Machine-learning estimates, not calculations

Crystal  Functional  Remark  Work of separation W_sep [J/m²]
Cc Ga2Se3 (010)/R-3 Ba2BiSbO6 (10-14) stack  estimated r2SCAN+rVV10  -  0.63
Fm-3m ScS (100)/P-6m2 MoP (10-10) stack  estimated r2SCAN+rVV10  -  2.27
Fd-3m LiZn (100)/Fm-3m Cu (111) stack  estimated r2SCAN+rVV10  -  2.36
P4/mmm MnAl (001)/P63/mmc Hf (10-11) stack  estimated r2SCAN+rVV10  -  4.04
P42/mnm Ti2N (210)/F-43m CuCl (110) stack  estimated r2SCAN+rVV10  this method failed a lab check: work of separation  2.31
C2/m Nb6C5(110) on P-3m1 Ge2Sb2Te5(0001)  estimated r2SCAN+rVV10  this method failed a lab check: work of separation  1.92
R-3c LaCuO3(11-20) on P63/mmc Nb2GaC(10-10)  estimated r2SCAN+rVV10  -  2.87
film of Ni (111) on anti-anatase-type Mo2N (100)  estimated r2SCAN+rVV10  this method has passed no lab check, and failed one on pairs that react  3.77